- BiTaOF6 (Aem2), fluorine vacancy (VF): ML-HSE06 (remark: further charges may be stable) charge-state transition level (-/0) referenced to the VBM 5.30 eV
- Nd4Ga8CuPd3 (P4/mmm): ML-r²SCAN+rVV10 formation energy -0.72 eV/atom
- amorphous La38Ti27Zr22Hf13 oxide: ML-r²SCAN+rVV10 (remark: a learned potential made the glass) formation energy relative to the pure elements -3.66 eV/atom
- Ge2Si5As (P-3m1), germanium vacancy (VGe), in the growth that favours it most: ML-r²SCAN+rVV10 with HSE06 band edges (remark: further charges may be stable) defect formation energy at mid-gap 2.42 eV
- Sr2CrO4 (Pna21): ML-HSE06 predicted band gap 3.49 eV
- gadolinium fluoride (GdF3) (C2/c), (31-1) facet, from the bulk band edges: ML-HSE06 ionization energy 10.41 eV
- RbFe2Se3 (Cmcm): ML-HSE06 ε∞ 5.98
- LaOCl(001) grown on ScAl3N4(010) [wurtzite (11-20)]: ML-r²SCAN+rVV10 (remark: this method failed a lab check) work of separation per unit area 0.64 J/m^2